Estimates, from a fitted model

# ML-estimated band gap E_g [electronvolts]; ML-estimated bulk modulus [GPa]; ML-estimated high-frequency dielectric constant
RbAl5Se8: 3.21 26 4.81
Pb0.94Ag0.06Se: 0.30 51 21.6
NdNbN2O: 1.82 180 9.2
InSbSe3: 1.24 34 11.6
KAuBr0.03I3.97O12: 2.64 29 4.02
SrCd2N2: 1.02 100 7.9
LaTaS4: 1.36 70 8.6
AgSmSiSe4: 2.13 46 7.4
NaYb(ZrSe3)2: 1.03 44 8.3
EuSnHgSe4: 1.79 34 7.8
Ba2SrGe2O7: 4.97 76 3.12
NdOS2Sb: 1.35 62 11.0
SrZnSiCN4: 4.13 90 3.88
Rb2HgGe3O8: 3.54 54 2.89
AgInGeS4: 2.58 37 5.7
Li2ZnS6Ge2: 3.33 36 4.78
Ga2MnSe3.64O0.36: 2.55 47 6.2
LiSnErO4: 4.75 120 3.60
Er2GeO5: 5.50 100 3.44
KYTe2: 2.44 30 5.9
K9Tb2H3S3O15: 5.74 38 2.56
BeGeP2: 1.83 90 9.3
In2NiSe4: 0.97 36 8.5
Co0.64Sn0.36O2: 1.40 170 6.8
CaZnSeO (P6_3mc, no. 186): 3.46 71 4.67
K4Co3Ag3Te2Se6: 0.84 27 7.0
Pb0.96Ge0.04O2: 1.64 150 6.6
Cu3N0.98O0.0485F0.0015: 1.32 110 9.8
Gd2FePbO6: 1.87 150 5.5
KB3P2Se10: 2.52 18 5.5
Pb13Se3I20: 2.07 19 8.3
Al1.68Ga0.32O3: 7.90 230 3.09